The (011) facet of C2F6O6P2Pu (No. 14) (from the bulk band edges) was studied in ML-HSE06, where its electron affinity equals 6.25 eV. Within ML-HSE06, the (110) facet of olivine Mg2GeO4 (from the bulk band edges) is found to have an electron affinity of 3.48 eV. The (001) facet of Rb2PtTe2 (No. 71) (from the bulk band edges) was studied in ML-HSE06, where its electron affinity equals 0.82 eV. The (110) surface of Zn2As2O7 (C2/m) (from the bulk band edges) was studied in ML-HSE06, where its electron affinity equals 4.61 eV. Within ML-HSE06, the (001) surface of As3SbS6 (P21/m) (from the bulk band edges) is found to have an electron affinity of 4.19 eV. Within ML-r2SCAN+rVV10, the (02-21) facet of Cs4Ga5NO8 (No. 160) (from the bulk band edges) is found to have an electron affinity of 1.22 eV. The (100) facet of NbRuAs (No. 216) (from the bulk band edges) was studied in ML-HSE06, where its electron affinity equals 3.34 eV. Within ML-r2SCAN, the (001) surface of ScMgAsO (P4/nmm) (from the bulk band edges) is found to have an electron affinity of 3.22 eV. The (001) facet of CdY2O4 (No. 62) (from the bulk band edges) was studied in ML-HSE06, where its electron affinity equals 2.64 eV. The (20-1) facet of Tl3YBi2S6 (No. 12) (from the bulk band edges) was studied in ML-r2SCAN+rVV10, where its electron affinity equals 3.49 eV. Within ML-r2SCAN, the (001) facet of NaBeAs (No. 129) (from the bulk band edges) is found to have an electron affinity of 0.70 eV. The (01-1) facet of C9H7FO4 (No. 2) (from the bulk band edges) was studied in ML-HSE06, where its electron affinity equals 2.87 eV. The (110) facet of CsRbKBi (No. 216) (from the bulk band edges) was studied in ML-r2SCAN+rVV10, where its electron affinity equals 1.58 eV. The (100) facet of PbNb(SO4)2 (No. 8) (from the bulk band edges) was studied in ML-HSE06, where its electron affinity equals 3.85 eV. Within ML-HSE06, the (110) facet of Gd2Cu2O2SeS (No. 99) (from the bulk band edges) is found to have an electron affinity of 2.08 eV. Within ML-r2SCAN, the (310) facet of CaBa2 (No. 139) (from the bulk band edges) is found to have an electron affinity of 1.94 eV.